The numbers that follow are not calculations or measurements: all are machine-learned estimates of what the specified method would give. Some random noise has been added.

The impurity-modified work of separation for CuPd(110) bonded to GeO2(110) (rutile structure) with O at a coverage of 0.38 ML in between (remark: not checked against measurements), according to ML-r2SCAN, is about 1.01 J/m².
Estimated relaxed work of adhesion for an interface holding an amount of C equivalent to 0.20 ML between Cr(110) and rock salt-type TaN(001) (remark: not checked against measurements) (ML-r2SCAN): about 3.38 J/m².
When the Ta(110)/tetragonal zirconia-type HfO2(001) junction incorporating P at 6.5 atoms per nm² (remark: not checked against measurements) is treated with ML-r2SCAN, the relaxed separation work is 0.02 J/m2.
ML-r2SCAN predicts the relaxed separation energy per unit area for an overlayer of Ta(110) on MoSi2(001) (molybdenum disilicide structure) with an amount of C equivalent to 0.83 ML at the buried interface (remark: not checked against measurements) to be about 1.9 J/m2.
The ML-r2SCAN prediction for the separation energy per unit area (after relaxation, impurity kept on the side that minimizes the energy) of the Cd(0001)/CoSi(110) (FeSi structure) stack with F at an areal density of 8.6 nm^-2 between the layers (remark: not checked against measurements) is 0.0 J/m².
In the ML-r2SCAN description of Ti(0001) on rutile-type SnO2(110) with 7.0e14 Si atoms per square centimetre trapped beneath the film (remark: not checked against measurements), the relaxed separation work (lower of the values for leaving the impurity on the film or on the substrate) is about 3.33 J/m².
For reference, the ML-r2SCAN relaxed adhesion energy (work per area to split the interface, minimized over which surface keeps the impurity) for the Al3Sc(111)/HfSi(210) (FeB structure) boundary decorated with 5.7e14 atoms/cm² of Si (remark: not checked against measurements) is 1.9 J/m².
If you need the relaxed work of separation for a film of Cu(001) on VSi-ended A15-type V3Si(001) with Si at an areal density of 2.3 nm^-2 at the interface (remark: not checked against measurements), ML-r2SCAN gives about 2.8 J/m².
Property: work of adhesion (energy per area to part the interface into relaxed surfaces, leaving the impurity where the energy is lower); system: the Nb(110)/BaO-ended BaTiO3(001) (cubic perovskite structure) interface with a sheet density of 9.5e14 Cl atoms per cm² (remark: not checked against measurements); ML-r2SCAN value: 0.44 J/m2.
The relaxed adhesion energy (work per area to split the interface, minimized over which surface keeps the impurity) that ML-r2SCAN assigns to Pb(001) on Ta-ended aluminium diboride-type TaB2(0001) with 9.1 atoms of Mn per square nanometre trapped beneath the film (remark: not checked against measurements) is 2.0 J/m2.
Based on ML-r2SCAN, the relaxed work of separation (impurity left on the energetically preferred surface) for Nb(110) in contact with Mo2C(111) (ζ-Fe2N structure) across an interface containing Mg at a coverage of 1/3 ML (remark: not checked against measurements) is estimated at 2.8 J/m².
Question: For the Rh(111)/calcite-type CaCO3(10-14) junction incorporating S impurities at 7.5e14 cm⁻² (remark: not checked against measurements), what is the film-substrate work of separation (including relaxation, with the impurity remaining on the surface where it is more stable) in ML-r2SCAN? Answer: 0.06 J/m².
Within ML-r2SCAN, the film-substrate work of separation (including relaxation, with the impurity remaining on the surface where it is more stable) for the CoAl(110)-on-TaN(11-20) (ε-TaN structure) interface carrying B impurities at 3.8e14 cm⁻² (remark: not checked against measurements) comes to 1.97 J/m².
In the ML-r2SCAN description of Li(110) on N-ended ε-Fe2N-type Ta2N(-12-11) with 9.8e14 H atoms per square centimetre trapped beneath the film (remark: not checked against measurements), the work of separation (relaxed, with the impurity staying on whichever surface gives the lower energy) is about 2.3 J/m².
Within ML-r2SCAN, the interfacial work of separation for the Ag(111)/RuO2(110) (rutile structure) interface with H at 6.8 atoms per nm² (remark: not checked against measurements) comes to about 0.5 J/m².
